Machine-learning estimates, not calculations

ML-estimated r²SCAN+rVV10 run on MgPd(110) [Pm-3m] on GaSb(111)A [F-43m] (remark: this method failed a lab check: work of separation) finished: work of separation = 1.37 J/m^2
ML-estimated r²SCAN+rVV10 run on NdS(100) [Fm-3m] on Ba2Nb5O9(001) [P4/mmm] finished: work of separation = 1.98 J/m^2
ML-estimated r²SCAN+rVV10 run on Co(0001)/rock salt-structured KBr(110) stack (remark: this method failed a lab check: a work of adhesion's change between two substrates) finished: work of separation = 0.49 J/m^2
ML-estimated r²SCAN+rVV10 run on Mo(100) [Im-3m] on Sr2SnS4(100) [Ama2] (remark: this method failed a lab check: work of separation) finished: work of separation = 2.17 J/m^2
ML-estimated r²SCAN+rVV10 run on ZnCl2(110) [Pna2_1] on AlN(10-10) [P6_3mc] finished: work of separation = 1.07 J/m^2
ML-estimated r²SCAN+rVV10 run on Pm-3m PdCu3(110) on P4/mbm Nb3B2(110) finished: work of separation = 4.06 J/m^2
ML-estimated r²SCAN+rVV10 run on ZrMo2(111) [Fd-3m] on InSe(0001) [R3m] (remark: this method failed a lab check: work of separation) finished: work of separation = 2.09 J/m^2
ML-estimated r²SCAN+rVV10 run on Ta3AlC2(0001) [P6_3/mmc] on CoSn(20-21) [P6/mmm] finished: work of separation = 3.97 J/m^2
ML-estimated r²SCAN+rVV10 run on In(101)/Si-terminated A15-structured Mo3Si(110) stack (remark: this method has passed no lab check, and failed one on pairs that react) finished: work of separation = 1.52 J/m^2
ML-estimated r²SCAN+rVV10 run on Fd-3m YRh2(110) on Pm-3m PrHg(110) finished: work of separation = 3.1 J/m^2
ML-estimated r²SCAN+rVV10 run on NiSb2(010) [Pnnm] on ZrCoBi(110) [F-43m] (remark: this method failed a lab check: work of separation) finished: work of separation = 1.56 J/m^2
ML-estimated r²SCAN+rVV10 run on P-4m2 InGaP2(100) [zincblende (110)] on P4/nmm BaZrN2(001) finished: work of separation = 0.65 J/m^2